Rough figures, taken from calculations and perturbed at random

approximate HSE06 gives a S–Si defect pair (S_N–Si_Ga) in wurtzite GaN (space group P6_3mc) a complex binding energy for EF at midgap (positive if bound) of -0.62 eV.
approximate HSE06 predicts that a Si–vacancy defect pair (Si_Sc–V_O) in bixbyite Sc2O3 has a complex binding energy for (Si_Sc–V_O)^- from Si_Sc^- + V_O^0 (positive if bound) of 0.97 eV.
approximate HSE06 gives B on Ga's site next to O on As's site in zinc-blende GaAs (space group F-43m) (remark: B_Ga–O_As(-3) has rearranged away from the named sites; the host may rearrange around O_As(-1)) a complex binding energy for (B_Ga–O_As)^3- from B_Ga^0 + O_As^- + 2 e⁻ (positive if bound) of 1.27 eV.
approximate HSE06 predicts that a Ga–Si defect pair (Ga_Ge–Si_Ge) in diamond-cubic Ge has a complex binding energy for neutral pair from neutral constituents (positive if bound) of 0.07 eV.
approximate HSE06 predicts that a C–H defect pair (C_Si–H_i) in 4H-SiC (space group P6_3mc) has a complex binding energy for neutral pair from neutral constituents (positive if bound) of 1.93 eV.
approximate HSE06 gives a Hf–vacancy defect pair (Hf_Ge–V_O) in hexagonal GeO2 a complex binding energy for neutral pair from neutral constituents (positive if bound) of -0.93 eV.
approximate HSE06 gives a Mg–N defect pair (Mg_Al–N_O) in corundum (Al2O3) (remark: Mg_Al–N_O(+4) can rearrange into a lower defect; Mg_Al–N_O(+4) may not be converged) a complex binding energy for (Mg_Al–N_O)^4+ from Mg_Al^+ + N_O^3+ (positive if bound) of 1.37 eV.
approximate HSE06 predicts that the Te–vacancy pair (Te_Si–V_Si) in diamond cubic Si has a complex binding energy for neutral pair from neutral constituents (positive if bound) of 2.74 eV.
approximate HSE06 gives a Si–Zr defect pair (Si_Hf–Zr_Hf) in monoclinic HfO2 (remark: some electrons of Si_Hf–Zr_Hf(-2) may be the host's own; some electrons of Si_Hf(-2) may be the host's own) a complex binding energy for EF at the CBM (positive if bound) of -0.05 eV.
approximate HSE06 gives a B–B defect pair (B_Mg–B_Mg) in rock-salt MgO a complex binding energy for (B_Mg–B_Mg)^- from B_Mg^- + B_Mg^0 (positive if bound) of 3.81 eV.
approximate HSE06 gives an O–vacancy defect pair (O_F–V_Ca) in CaF2 (space group Fm-3m) (remark: the host may rearrange around O_F–v_Ca(-1); O_F–v_Ca can rearrange into a lower defect; the host may rearrange around v_Ca(0)) a complex binding energy for neutral pair from neutral constituents (positive if bound) of 1.06 eV.
approximate HSE06 gives a C–O defect pair (C_N–O_N) in beta-Si3N4 (remark: C_N–O_N(-1) has rearranged away from the named sites; the host may rearrange around C_N–O_N(-1); the host may rearrange around O_N(0)) a complex binding energy for (C_N–O_N)^- from C_N^- + O_N^0 (positive if bound) of 0.5 eV.